A fitted model's guesses for materials that may not exist

tetragonal Ti2TaZn3 [P4/mmm]; ML-r²SCAN; lowest unscreened intraband plasma energy over electric-field directions: 3.26 eV
tetragonal Ca2Pt3AgGa4 [P-4m2]; ML-r²SCAN; lowest unscreened intraband plasma energy over electric-field directions: 3.61 eV
tetragonal BaZrRuAs2 [I-4m2]; ML-r²SCAN; lowest unscreened intraband plasma energy over electric-field directions: 1.77 eV
tetragonal LaPtGaAl2 [I4mm]; ML-r²SCAN; lowest unscreened intraband plasma energy over electric-field directions: 4.29 eV
monoclinic AlCrTc5GeW [Pm]; ML-r²SCAN; lowest unscreened intraband plasma energy over electric-field directions: 2.37 eV
tetragonal LaAg4Zn2 [I4/mmm]; ML-r²SCAN; lowest unscreened intraband plasma energy over electric-field directions: 4.79 eV
rhombohedral Ca3Ni7Rh2 [R-3m]; ML-r²SCAN; lowest unscreened intraband plasma energy over electric-field directions: 2.68 eV
orthorhombic Rb3EuGa2S7 [Pmc21]; ML-r²SCAN; lowest unscreened intraband plasma energy over electric-field directions: 0.15 eV
CaSc2Ru [P4/mmm]; ML-r²SCAN; lowest unscreened intraband plasma energy over electric-field directions: 2.97 eV
monoclinic RuPd15B8 [Cm]; ML-r²SCAN; lowest unscreened intraband plasma energy over electric-field directions: 2.71 eV
tetragonal Pd3As [I-4]; ML-r²SCAN; lowest unscreened intraband plasma energy over electric-field directions: 2.52 eV
orthorhombic ordered Zr0.25Ti0.75N [Cmmm]; ML-r²SCAN; lowest unscreened intraband plasma energy over electric-field directions: 6.90 eV
CaHfSn4 [P21/m]; ML-r²SCAN; lowest unscreened intraband plasma energy over electric-field directions: 2.76 eV
CaAu3Ge [P4/nmm]; ML-r²SCAN; lowest unscreened intraband plasma energy over electric-field directions: 4.88 eV
tetragonal Pd9PtSb2 [P4/mmm]; ML-r²SCAN; lowest unscreened intraband plasma energy over electric-field directions: 2.37 eV
monoclinic Pt5Ag3 [C2/m]; ML-r²SCAN; lowest unscreened intraband plasma energy over electric-field directions: 3.70 eV
tetragonal Rh12AgSn3 [P4/mmm]; ML-r²SCAN; lowest unscreened intraband plasma energy over electric-field directions: 3.20 eV
trigonal Te2PdPt3Au6 [P-3m1]; ML-r²SCAN; lowest unscreened intraband plasma energy over electric-field directions: 3.41 eV
tetragonal Zn4ZrPt5 [P4/mmm]; ML-r²SCAN; lowest unscreened intraband plasma energy over electric-field directions: 5.33 eV
orthorhombic MgInGe [Pnma]; ML-r²SCAN; lowest unscreened intraband plasma energy over electric-field directions: 4.38 eV
Ca6Mg2Zn12In9Ge4 [Pm]; ML-r²SCAN; lowest unscreened intraband plasma energy over electric-field directions: 2.45 eV
tetragonal RbAu4In2 [I4/mcm]; ML-r²SCAN; lowest unscreened intraband plasma energy over electric-field directions: 4.10 eV
monoclinic La3Pd2Hg4 [C2/m]; ML-r²SCAN; lowest unscreened intraband plasma energy over electric-field directions: 3.05 eV
monoclinic TiTa4Fe [C2/m]; ML-r²SCAN; lowest unscreened intraband plasma energy over electric-field directions: 3.31 eV